## Cr3Ir4Ge4 (Immm)
ML-DFT (r2SCAN) results
plasma frequency: 2.33 eV

## RhGeO3 (P63/mmc)
ML-r2SCAN+U results
hole mass: 2.15 m_e

## glassy Mg35Sb11Sc54
ML-r2SCAN+rVV10 results
remark: a learned potential made the glass
formation energy: -0.19 eV/atom

## Si39Ge18S29Te14 glass
ML-r2SCAN with HSE06's shift results
remark: a learned potential made the glass; this method failed a lab check
predicted Tauc gap: 1.18 eV

## SrMgZn2 (Pnma)
ML-DFT (r2SCAN) results
predicted band gap: 0.00 eV

## Ac3PN5 (I4/mcm), (001) slab
an ML model of the study of adsorption in HSE06+D4 (starting from r2SCAN's structures) results
adsorption energy of H by HSE06+D4: -1.51 eV

## amorphous Zn60La23Al17 oxide
ML-r2SCAN+rVV10 results
remark: a learned potential made the glass
density: 5.39 g/cm³

## LaScO3(100) [Pnma]/MgO(100) [Fm-3m] interface
ML-r2SCAN+rVV10 results
remark: this method failed a lab check
work of separation: 0.88 J/m²

## TaPd2 (Immm), (011) slab
ML-RPBE results
adsorption energy of C by RPBE: 2.00 eV

## TiVGeC (P63mc)
ML-r2SCAN, quasi-harmonic to first order results
mean linear thermal expansion at 300 K by r2SCAN: 7.9 10⁻⁶/K

## CsAlF4 (I41/a), at 300 K
ML-DFT (r2SCAN) results
isotopically pure lattice thermal conductivity: 0.89 W/(m K)

## YNiZn (Pnma), interstitial nickel (Ni_{i}) diffusion, path: the easiest
ML-r2SCAN on a learned potential's paths results
migration barrier: 0.51 eV

## In3AsTe6 (P-1), In and Te on each other's sites, charge: 0
ML-r2SCAN+rVV10 results
energy to exchange two nearby atoms: 1.69 eV

## PdTl gate electrode on a-SiO2
ML-DFT (r2SCAN) results
remark: a learned potential made the glass
unrelaxed work of separation: 0.04 J/m²

## Cu2SiO3 (C2/c)
ML-DFT (r2SCAN) results
predicted band gap: 1.54 eV

## TcFe5Ga4 (Amm2)
ML-DFT (r2SCAN) results
predicted band gap: 0.00 eV

## amorphous As41Ge7Ag52
ML-r2SCAN+rVV10 results
remark: a learned potential made the glass
formation energy: 0.20 eV/atom

## SrZrO3/Ba0.5Sr0.5TiO3 on PbZr0.25Hf0.75O3(001)
an ML model of a dielectric-dependent hybrid + spin-orbit coupling results
remark: this method failed a lab check
hole barrier from the first layer into the second: -0.93 eV

## Sc4Ir5Ga (P4/mmm)
ML-DFT (r2SCAN) results
predicted band gap: 0.00 eV

## 23.6Al2O3–39.2HfO2–25.7TiO2–11.5Y2O3 glass (mol%)
ML-DFT (r2SCAN) results
remark: a learned potential made the glass
static dielectric constant: 16.8

## Pt(111) [Fm-3m]/RbErO2(10-14) [R-3m] interface
ML-r2SCAN+rVV10 results
remark: this method failed a lab check
work of separation: 1.21 J/m²

## La3TcBC4 (Cmmm)
ML-DFT (r2SCAN) results
predicted band gap: 0.00 eV

## Sr2La3MoWO12 (Pc)
ML-DFT (r2SCAN) results
bulk modulus: 120 GPa

## 46.2TiO2–29PbO–17.2SiO2–7.5Nb2O5 glass (mol%)
ML-r2SCAN+rVV10 results
remark: a learned potential made the glass
density: 5.14 g/cm³

## NiB/ZnO(000-1) contact
ML-r2SCAN with HSE06 band edges results
remark: this method failed a lab check
electron barrier: -0.12 eV

## 34.5La2O3–56.1HfO2–9.4Ta2O5 glass (mol%)
ML-r2SCAN+rVV10 results
remark: a learned potential made the glass
formation energy: -3.68 eV/atom

## ZrSi(001) [Cmcm]/BaAu2P4(011) [Fddd] stack
ML-r2SCAN+rVV10 with HSE06 band edges results
remark: this method failed a lab check
electron barrier: 0.32 eV

## YBi2O4Cl (P4/mmm)
ML-r2SCAN and PBEsol+U results
electronic permittivity: 5.50

## Hf5Mg3V2Re8N14 (Cmmm)
ML-DFT (r2SCAN) results
plasma frequency: 2.60 eV

## Ti(0001) [P63/mmc]/BaPd(010) [Cmcm] interface
ML-r2SCAN+rVV10 results
remark: this method failed a lab check
work of separation: 1.75 J/m²

## CuZn(110) on HfSiO4(101) (zircon structure)
ML-r2SCAN+rVV10 results
remark: this method failed a lab check
work of separation: 1.11 J/m²

## YCaAu2As2 (Pnnm), (211) slab
ML-r2SCAN+rVV10 results
surface energy: 0.99 J/m2